{"compound": "orthorhombic barium metasilicate", "space_group": "P2_12_12_1, No. 19", "system": "migration of the Ba vacancy, ion charge: 2, path: the easiest", "method": "ML-r²SCAN on a learned potential's paths", "activation energy for migration [eV]": 0.98}
{"compound": "Hf3ZrTi4O16", "space_group": "R-3m", "system": "O migration by the vacancy mechanism, charge: -2, path: the easiest", "method": "ML-r²SCAN on a learned potential's paths", "activation energy for migration [eV]": 0.61}
{"compound": "tetragonal Al1 Ge1 Ru1", "space_group": "P4/nmm, No. 129", "system": "Al interstitial migration, path: the easiest", "method": "ML-r²SCAN on a learned potential's paths", "activation energy for migration [eV]": 0.69}
{"compound": "monoclinic O1 Se1 Sr2", "space_group": "P2_1/c, No. 14", "system": "migration of the O vacancy, ion charge: -2, path: the easiest", "method": "ML-r²SCAN on a learned potential's paths", "activation energy for migration [eV]": 1.26}
{"compound": "tetragonal Al3 Fe4 Ni2", "space_group": "P4/mmm, No. 123", "system": "migration of the Ni vacancy, path: the easiest", "method": "ML-r²SCAN on a learned potential's paths", "activation energy for migration [eV]": 1.12}
{"compound": "cubic C4 La3 Ti1", "space_group": "Pm-3m, No. 221", "system": "migration of the C vacancy, path: the easiest", "method": "ML-r²SCAN on a learned potential's paths", "activation energy for migration [eV]": 1.58}
{"compound": "orthorhombic Ge2 Te2 Tl5", "space_group": "Cmce, No. 64", "system": "migration of the Tl vacancy, path: the easiest", "method": "ML-r²SCAN on a learned potential's paths", "activation energy for migration [eV]": 0.35}
{"compound": "orthorhombic Al1 Co2 O4", "space_group": "Imma, No. 74", "system": "migration of the Al vacancy, ion charge: 3, path: the easiest", "method": "ML-r²SCAN on a learned potential's paths", "activation energy for migration [eV]": 1.49}
{"compound": "rhombohedral Fe3 Ga2 Sn4", "space_group": "R32, No. 155", "system": "Sn interstitial migration, path: the easiest", "method": "ML-r²SCAN on a learned potential's paths", "activation energy for migration [eV]": 0.33}
{"compound": "orthorhombic In1 N3 W1", "space_group": "Cmme, No. 67", "system": "migration of the W vacancy, ion charge: 3, path: the easiest", "method": "ML-r²SCAN on a learned potential's paths", "activation energy for migration [eV]": 2.16}
{"compound": "rhombohedral Be3 Cd1 S4", "space_group": "R3m, No. 160", "system": "S interstitial migration, path: the easiest", "method": "ML-r²SCAN on a learned potential's paths", "activation energy for migration [eV]": 0.39}
{"compound": "Mg8Te7Se", "space_group": "F-43m", "system": "Mg migration by the interstitial mechanism, charge: 2, path: the easiest", "method": "ML-HSE06 on a learned potential's paths", "activation energy for migration [eV]": 0.84}
{"compound": "orthorhombic Br6 Co1 Cs2 Na1", "space_group": "Immm, No. 71", "system": "migration of the Na vacancy, ion charge: 1, path: the easiest", "method": "ML-r²SCAN+U+rVV10 on a learned potential's paths", "activation energy for migration [eV]": 0.93}
{"compound": "triclinic Ca5 N4 Nb1 P5 W1 Y2", "space_group": "P-1, No. 2", "system": "Ca interstitial migration, ion charge: 2, path: the easiest", "method": "ML-HSE06 on a learned potential's paths", "activation energy for migration [eV]": 0.61}
{"compound": "Ho6SbS4", "space_group": "Cmcm", "system": "S migration by the interstitial mechanism, path: the easiest", "method": "ML-r²SCAN on a learned potential's paths", "activation energy for migration [eV]": 1.23}
{"compound": "NdB3C3", "space_group": "Pm-3n", "system": "C migration by the vacancy mechanism, path: the easiest", "method": "ML-HSE06 on a learned potential's paths", "activation energy for migration [eV]": 2.53}
{"compound": "orthorhombic Bi1 Se4 Sr2", "space_group": "Pbam, No. 55", "system": "migration of the Se vacancy, path: the easiest", "method": "ML-r²SCAN+rVV10 on a learned potential's paths", "activation energy for migration [eV]": 0.65}
{"compound": "rhombohedral Ni1 O3 Zr1", "space_group": "R-3, No. 148", "system": "Ni interstitial migration, ion charge: 2, path: the easiest", "method": "ML-HSE06 on a learned potential's paths", "activation energy for migration [eV]": 2.30}
{"compound": "monoclinic O4 Sc1 Y1", "space_group": "P2/m, No. 10", "system": "migration of the Y vacancy, ion charge: 2, path: the easiest", "method": "ML-r²SCAN on a learned potential's paths", "activation energy for migration [eV]": 2.57}
{"compound": "monoclinic Ca3 Cu6 Na1 O11 Ti1", "space_group": "P2_1, No. 4", "system": "migration of the Ca vacancy, ion charge: 2, path: the easiest", "method": "ML-r²SCAN on a learned potential's paths", "activation energy for migration [eV]": 1.84}
{"compound": "tetragonal As1 Mo2", "space_group": "I4_1/amd, No. 141", "system": "migration of the As vacancy, path: the easiest", "method": "ML-r²SCAN on a learned potential's paths", "activation energy for migration [eV]": 1.18}
{"compound": "monoclinic Cu2 Na2 Te4 Ti1", "space_group": "C2/m, No. 12", "system": "migration of the Na vacancy, path: the easiest", "method": "ML-r²SCAN+rVV10 on a learned potential's paths", "activation energy for migration [eV]": 0.46}
{"compound": "hexagonal chromium disilicide", "space_group": "P6_222, No. 180", "system": "migration of the Si vacancy, path: the easiest", "method": "ML-r²SCAN on a learned potential's paths", "activation energy for migration [eV]": 0.57}
{"compound": "Pb3Ga3Ge2SbO14", "space_group": "P321", "system": "Pb migration by the interstitial mechanism, charge: 2, path: the easiest", "method": "ML-HSE06 on a learned potential's paths", "activation energy for migration [eV]": 0.32}
{"compound": "monoclinic Co1 La4 O8", "space_group": "C2/c, No. 15", "system": "migration of the La vacancy, ion charge: 3, path: the easiest", "method": "ML-r²SCAN+U on a learned potential's paths", "activation energy for migration [eV]": 1.89}
{"compound": "orthorhombic lanthanum(III) selenide", "space_group": "Fddd, No. 70", "system": "migration of the La vacancy, ion charge: 3, path: the easiest", "method": "ML-r²SCAN on a learned potential's paths", "activation energy for migration [eV]": 1.25}
{"compound": "tetragonal As1 O4 Sb1", "space_group": "I4_1/amd, No. 141", "system": "migration of the Sb vacancy, ion charge: 3, path: the easiest", "method": "ML-r²SCAN on a learned potential's paths", "activation energy for migration [eV]": 1.71}
{"compound": "triclinic Hf8 La7 Nb7 O48 Ta1 Y1", "space_group": "P-1, No. 2", "system": "migration of the La vacancy, ion charge: 2, path: the easiest", "method": "ML-HSE06 on a learned potential's paths", "activation energy for migration [eV]": 2.90}
{"compound": "tetragonal Ag1 In1 Se4 Sr2", "space_group": "I-42m, No. 121", "system": "Ag interstitial migration, ion charge: 1, path: the easiest", "method": "ML-HSE06 on a learned potential's paths", "activation energy for migration [eV]": 0.15}
{"compound": "triclinic As3 Bi2 O12 Sb3", "space_group": "P1, No. 1", "system": "O interstitial migration, path: the easiest", "method": "ML-HSE06 on a learned potential's paths", "activation energy for migration [eV]": 0.85}
{"compound": "rock-salt nickel oxide", "system": "Ni interstitial migration, ion charge: 2, path: the easiest", "method": "ML-HSE06 on a learned potential's paths", "activation energy for migration [eV]": 1.16}
{"compound": "Ba24Co4Cu3Pd", "space_group": "P4/mmm", "system": "Ba migration by the vacancy mechanism, path: the easiest", "method": "ML-r²SCAN on a learned potential's paths", "activation energy for migration [eV]": 0.45}